Estimates, from a fitted model

compound | ML-estimated volume per atom [Å³ per atom]
Sr<sub>2</sub>CeC<sub>3</sub>O<sub>9</sub>F: 12.32
LiSeNO<sub>2</sub>: 12.83
Li<sub>3</sub>C<sub>4</sub>Se<sub>4</sub>NO<sub>4</sub>: 18.41
Tb11Al6Ga4: 24.2
CoNO2Cl4: 21.1
Dy<sub>6</sub>Pd<sub>2</sub>S<sub>13</sub>: 20.6
Yb3MoO15: 14.79
NiB<sub>6</sub>H<sub>4</sub>Cl<sub>2</sub>O<sub>2</sub>: 12.78
MnCd(SeCN)<sub>4</sub>: 21.9
V2Ni12P7: 11.54
LaTeBrO<sub>3</sub>: 19.06
Nd2Rh3In5: 21.1
Sc2Pt3S2: 17.40
V<sub>2</sub>S<sub>5</sub>: 18.28
KGe<sub>2</sub>BiO<sub>6</sub> (space group P4mm, #99): 15.15
Y<sub>6</sub>Nb<sub>4</sub>Al<sub>43</sub>: 17.83